Surrogate-model predictions

Calculations on indium telluride (In7Te10) in P1, triclinic with ML-r2SCAN+rVV10 and r2SCAN yield a summed IR intensity ΣI_IR of 2057 km/mol.

Calculations on LaLuSiO5 in C2/m, monoclinic with ML-r2SCAN meta-GGA yield a summed IR intensity ΣI_IR of 6286 km/mol.

Calculations on Na3VO3S in P21/m with ML-r2SCAN meta-GGA yield a summed IR intensity ΣI_IR of 3288 km/mol.

With ML-r2SCAN+U and HSE06, we obtain for zinc molybdenum fluoride (ZnMoF6) in C2/m, monoclinic a summed IR intensity ΣI_IR of 2665 km/mol.

Calculations on RbRhSe2 in R-3m with ML-r2SCAN meta-GGA yield a summed IR intensity ΣI_IR of 218 km/mol.

With ML-PBEsol+U, we obtain for LiAg3Ti2O6 in C2/m a summed IR intensity ΣI_IR of 13084 km/mol.

Calculations on RbCdP3O9 in P-6c2, hexagonal with ML-r2SCAN meta-GGA yield a summed IR intensity ΣI_IR of 9225 km/mol.

Calculations on CoAl2Sb2(PO4)6 in R-3, rhombohedral with ML-r2SCAN+U and HSE06 yield a summed IR intensity ΣI_IR of 28048 km/mol.

With ML-r2SCAN+U and HSE06, we obtain for Li18MnZn4Cl28 in Fm-3m a summed IR intensity ΣI_IR of 10729 km/mol.

Calculations on barium magnesium gallium nitride (BaMg2Ga2N4) in Cm, monoclinic with ML-r2SCAN meta-GGA yield a summed IR intensity ΣI_IR of 8298 km/mol.

Calculations on Cs2B2S3O13 in P21/c, monoclinic with ML-r2SCAN meta-GGA yield a summed IR intensity ΣI_IR of 12723 km/mol.

Calculations on In2Bi4Se7SCl2 in P64, hexagonal with ML-r2SCAN+rVV10 and r2SCAN yield a summed IR intensity ΣI_IR of 5763 km/mol.

Calculations on MgNiAs2O7 in C2 with ML-PBEsol+U yield a summed IR intensity ΣI_IR of 6730 km/mol.

With ML-r2SCAN meta-GGA, we obtain for potassium thulium vanadium oxide (K3TmV2O8) in P-3m1, trigonal a summed IR intensity ΣI_IR of 10659 km/mol.

With ML-r2SCAN+rVV10 and r2SCAN, we obtain for K16Si7CSe8S16 in Cm, monoclinic a summed IR intensity ΣI_IR of 5031 km/mol.

With ML-r2SCAN+U and HSE06, we obtain for Ba2CaCuAl2F14 in P-1, triclinic a summed IR intensity ΣI_IR of 5348 km/mol.

With ML-DFT (PBEsol), we obtain for tin gadolinium oxide (SnGd2O4) in Pnma, orthorhombic a summed IR intensity ΣI_IR of 6565 km/mol.

Calculations on calcium vanadium tungsten oxide (Ca2VWO6) in P21/c, monoclinic with ML-r2SCAN+U and HSE06 yield a summed IR intensity ΣI_IR of 11673 km/mol.

With ML-r2SCAN and HSE06, we obtain for lithium niobium oxide (Li3Nb4O12) in P1, triclinic a summed IR intensity ΣI_IR of 28789 km/mol.

With ML-r2SCAN meta-GGA, we obtain for AgP2 in P21/c a summed IR intensity ΣI_IR of 105 km/mol.

With ML-r2SCAN+U and HSE06, we obtain for bismuth lanthanum rhodium oxide (BiLa2RhO6) in P21/c, monoclinic a summed IR intensity ΣI_IR of 10095 km/mol.

With ML-r2SCAN and HSE06, we obtain for Ni2GeSe4 in Pnma a summed IR intensity ΣI_IR of 741 km/mol.

With ML-r2SCAN meta-GGA, we obtain for Y2C2O7 in P43212, tetragonal a summed IR intensity ΣI_IR of 9634 km/mol.

Calculations on copper manganese cobalt fluoride (CuMnCoF6) in C2/c, monoclinic with ML-r2SCAN+U and HSE06 yield a summed IR intensity ΣI_IR of 2126 km/mol.

Calculations on K2MgNiF6 in I-4 with ML-r2SCAN+U and HSE06 yield a summed IR intensity ΣI_IR of 2137 km/mol.

With ML-r2SCAN meta-GGA, we obtain for Bi4W4SeSO20 in Imm2, orthorhombic a summed IR intensity ΣI_IR of 35835 km/mol.

With ML-r2SCAN meta-GGA, we obtain for beryllium cadmium zinc sulfide (BeCdZn2S4) in I-42m, tetragonal a summed IR intensity ΣI_IR of 3011 km/mol.

With ML-r2SCAN meta-GGA, we obtain for YHo2CN3O6 in P-3m1 a summed IR intensity ΣI_IR of 11942 km/mol.

With ML-r2SCAN+U and HSE06, we obtain for C15H14Br2N2O3 in P-1, triclinic a summed IR intensity ΣI_IR of 9894 km/mol.

With ML-r2SCAN+U and HSE06, we obtain for La2YCr9B12O36 in P21, monoclinic a summed IR intensity ΣI_IR of 37666 km/mol.

With ML-r2SCAN+rVV10 and r2SCAN, we obtain for Cs2Ge5Cl12 in P4212, tetragonal a summed IR intensity ΣI_IR of 4131 km/mol.

Calculations on Li2AsPSe4 in P1, triclinic with ML-r2SCAN+rVV10 and r2SCAN yield a summed IR intensity ΣI_IR of 1605 km/mol.